Predictions of a model fitted to DFT for materials that may not exist (not simulated directly):

| Crystal | Symmetry | Functional | Magnetization [T] |
|---|---|---|---|
| FePd9O10 | P2/m, #10 | ML-hybrid DFT (HSE06) | 0.056 |